ML estimates for possibly hypothetical materials (not simulated directly):

Formula & Theory & Result \\
\hline
HfO$_{2}$(10$\bar{1}$) (P2$_{1}$/c)/KF(100) (Fm$\bar{3}$m) & ML-r²SCAN+rVV10 with HSE06 band edges & VBO (HfO$_{2}$ − KF) 2.95 eV \\
GeTe(100) (Fm$\bar{3}$m)/Ag$_{2}$GeS$_{3}$(010) (Cmc2$_{1}$) & ML-r²SCAN+rVV10 with HSE06 band edges & VBO (GeTe − Ag$_{2}$GeS$_{3}$) 1.10 eV \\
P-62m SrAs(10-10) on F-43m ZnSe(100) & ML-r²SCAN+rVV10 with HSE06 band edges & VBO (SrAs − ZnSe) 1.10 eV \\
P4mm BaTiO3(110) on I4/mcm Ba3TiS5(001) & ML-r²SCAN+rVV10 with HSE06 band edges & VBO (BaTiO$_{3}$ − Ba$_{3}$TiS$_{5}$) -2.40 eV \\
InPO$_{4}$(011) (Cmcm)/Al$_{2}$O$_{3}$(01$\bar{1}$2) (R$\bar{3}$c) & ML-r²SCAN+rVV10 with HSE06 band edges & VBO (InPO$_{4}$ − Al$_{2}$O$_{3}$) 0.27 eV \\
BaMg$_{2}$Bi$_{2}$(10$\bar{1}$1) (P$\bar{3}$m1)/PbS(100) (Fm$\bar{3}$m), lattice match 3 & ML-r²SCAN+rVV10 with HSE06 band edges & VBO (BaMg$_{2}$Bi$_{2}$ − PbS) 0.95 eV \\
Fd-3m Ge(110) on R-3c LaAlO3(01-12), fit 3 & ML-r²SCAN+rVV10 with HSE06 band edges & VBO (Ge − LaAlO$_{3}$) 3.20 eV \\
HfSe$_{3}$(001) (P2$_{1}$/m)/TiS$_{3}$(001) (P2$_{1}$/m), lattice match 2 & ML-r²SCAN+rVV10 with HSE06 band edges & VBO (HfSe$_{3}$ − TiS$_{3}$) 0.12 eV \\
Cs$_{2}$SnCl$_{6}$(110) (Fm$\bar{3}$m)/GeSb$_{2}$Te$_{4}$(0001) (R$\bar{3}$m) & ML-r²SCAN+rVV10 with HSE06 band edges & VBO (Cs$_{2}$SnCl$_{6}$ − GeSb$_{2}$Te$_{4}$) -3.64 eV \\
P4/nmm LaSF(101) on P-3m1 La2O3(0001) & ML-r²SCAN+rVV10 with HSE06 band edges & VBO (LaSF − La$_{2}$O$_{3}$) 0.85 eV \\
GeSe(100) (Pnma)/CuBSe$_{2}$(101) (I$\bar{4}$2d) & ML-r²SCAN+rVV10 with HSE06 band edges & VBO (GeSe − CuBSe$_{2}$) -0.09 eV \\
BaZnF$_{4}$(010) (Cmc2$_{1}$)/HfO$_{2}$(10$\bar{1}$) (P2$_{1}$/c) & ML-r²SCAN+rVV10 with HSE06 band edges & VBO (BaZnF$_{4}$ − HfO$_{2}$) -2.48 eV \\
InP(110) (F$\bar{4}$3m)/CeO$_{2}$(110) (Fm$\bar{3}$m) & ML-r²SCAN+rVV10 with HSE06 band edges & VBO (InP − CeO$_{2}$) 2.34 eV \\
Bi$_{2}$Sn$_{2}$O$_{7}$(110) (Fd$\bar{3}$m)/BAs(110) (F$\bar{4}$3m) & ML-r²SCAN+rVV10 with HSE06 band edges & VBO (Bi$_{2}$Sn$_{2}$O$_{7}$ − BAs) -2.33 eV \\
BaSnO$_{3}$(100) (Pm$\bar{3}$m)/BaO$_{2}$(001) (I4/mmm) & ML-r²SCAN+rVV10 with HSE06 band edges & VBO (BaSnO$_{3}$ − BaO$_{2}$) -0.61 eV \\
BaMg$_{2}$As$_{2}$(0001) (P$\bar{3}$m1)/InP(100) (F$\bar{4}$3m) & ML-r²SCAN+rVV10 with HSE06 band edges & VBO (BaMg$_{2}$As$_{2}$ − InP) 0.00 eV \\
CrCl$_{3}$(0001) (R$\bar{3}$)/CaP(10$\bar{1}$0) (P$\bar{6}$2m) & ML-r²SCAN+rVV10 with HSE06 band edges & VBO (CrCl$_{3}$ − CaP) -2.76 eV \\
PbF$_{2}$(110) (Fm$\bar{3}$m)/BN(110) (F$\bar{4}$3m) & ML-r²SCAN+rVV10 with HSE06 band edges & VBO (PbF$_{2}$ − BN) -1.33 eV \\
MgWO$_{4}$(11$\bar{1}$) (P2/c)/In$_{2}$O$_{3}$(100) (Ia$\bar{3}$) & ML-r²SCAN+rVV10 with HSE06 band edges & VBO (MgWO$_{4}$ − In$_{2}$O$_{3}$) -0.76 eV \\
RuSb$_{2}$(010) (Pnnm)/BaSnO$_{3}$(110) (Pm$\bar{3}$m), lattice match 2 & ML-r²SCAN+rVV10 with HSE06 band edges & VBO (RuSb$_{2}$ − BaSnO$_{3}$) 2.36 eV \\
NaCl(100) (Fm$\bar{3}$m)/BaMg$_{2}$P$_{2}$(0001) (P$\bar{3}$m1) & ML-r²SCAN+rVV10 with HSE06 band edges & VBO (NaCl − BaMg$_{2}$P$_{2}$) -3.92 eV \\
Ca$_{3}$BN$_{3}$(110) (P4/mmm)/CaSnO$_{3}$(01$\bar{1}$2) (R$\bar{3}$) & ML-r²SCAN+rVV10 with HSE06 band edges & VBO (Ca$_{3}$BN$_{3}$ − CaSnO$_{3}$) 3.47 eV \\
Pm-3m Sr3BiN(110) on Ibam SiSe2(110), fit 2 & ML-r²SCAN+rVV10 with HSE06 band edges & VBO (Sr$_{3}$BiN − SiSe$_{2}$) 2.52 eV \\
Si(100) (Fd$\bar{3}$m)/LaBr$_{3}$(10$\bar{1}$0) (P6$_{3}$/m) & ML-r²SCAN+rVV10 with HSE06 band edges & VBO (Si − LaBr$_{3}$) 2.56 eV \\
PbSe(100) (Fm$\bar{3}$m)/BaTiO$_{3}$(110) (P4mm) & ML-r²SCAN+rVV10 with HSE06 band edges & VBO (PbSe − BaTiO$_{3}$) 2.79 eV \\
SrBi$_{2}$Ta$_{2}$O$_{9}$(100) (Cmc2$_{1}$)/InBO$_{3}$(10$\bar{1}$4) (R$\bar{3}$c) & ML-r²SCAN+rVV10 with HSE06 band edges & VBO (SrBi$_{2}$Ta$_{2}$O$_{9}$ − InBO$_{3}$) 0.26 eV \\
SnF$_{4}$(001) (I4/mmm)/HfO$_{2}$(100) (P4$_{2}$/nmc), lattice match 3 & ML-r²SCAN+rVV10 with HSE06 band edges & VBO (SnF$_{4}$ − HfO$_{2}$) -4.45 eV \\
BAs(110) (F$\bar{4}$3m)/HfSe$_{3}$(001) (P2$_{1}$/m) & ML-r²SCAN+rVV10 with HSE06 band edges & VBO (BAs − HfSe$_{3}$) 0.24 eV \\
P63/m Si3N4(10-10) on P6322 SrTa4O11(10-12) & ML-r²SCAN+rVV10 with HSE06 band edges & VBO (Si$_{3}$N$_{4}$ − SrTa$_{4}$O$_{11}$) 1.52 eV \\
GaAs(110) (F$\bar{4}$3m)/GaP(100) (F$\bar{4}$3m), lattice match 2 & ML-r²SCAN+rVV10 with HSE06 band edges & VBO (GaAs − GaP) 0.48 eV \\
Fm-3m CoO(100) on Fd-3m ZnGa2O4(100) & ML-r²SCAN+rVV10 with HSE06 band edges & VBO (CoO − ZnGa$_{2}$O$_{4}$) 2.54 eV \\
BaO$_{2}$(001) (I4/mmm)/MgS(100) (Fm$\bar{3}$m) & ML-r²SCAN+rVV10 with HSE06 band edges & VBO (BaO$_{2}$ − MgS) -0.66 eV \\